Neural-network predictions for real and hypothetical materials (not first-principles results):

| Compound | Theory | Remark | Work per unit area to separate the interface into two free surfaces [J m-2] |
|---|---|---|---|
| AgAlS2 (101)/K2O (111) | ML-r2SCAN+rVV10 | this method failed a lab check | 0.5 |
| NbRh3 (100)/As2Se3 (010) | ML-r2SCAN+rVV10 | this method failed a lab check | 2.9 |
| Fd-3m YRh2(110) on Cc Cu2SiSe3(010) | ML-r2SCAN+rVV10 | this method failed a lab check | 2.5 |
| CdZnTe2 (100) [zincblende (110)]/rhombohedral BaTiO3 (11-20) | ML-r2SCAN+rVV10 | this method failed a lab check | 0.6 |
| SrTiO3 (100)/CuPN2 (101) | ML-r2SCAN+rVV10 | this method failed a lab check | 1.7 |
| P42/mnm CrO2(110) on I4122 CdAs2(110) | ML-r2SCAN+rVV10 | this method failed a lab check | 1.2 |
| cubic C (100)/cubic ZnS (110) | ML-r2SCAN+rVV10 | this method failed a lab check | 2.1 |
| Cmcm Pd3Te2(010) on P-3m1 BaMg2P2(10-11) | ML-r2SCAN+rVV10 | this method failed a lab check | 1.3 |
| TmAu (111)/Zn3Mo2O9 (10-2) | ML-r2SCAN+rVV10 | this method failed a lab check | 2.8 |
| PtSe2 (0001)/Rb3AuO (110) | ML-r2SCAN+rVV10 | this method failed a lab check | 0.4 |
| Sr2Nb2O7 (010)/cubic BN (110) | ML-r2SCAN+rVV10 | this method failed a lab check | 0.9 |
| YPt3 (100)/MgCl2 (0001) | ML-r2SCAN+rVV10 | this method failed a lab check | 0.4 |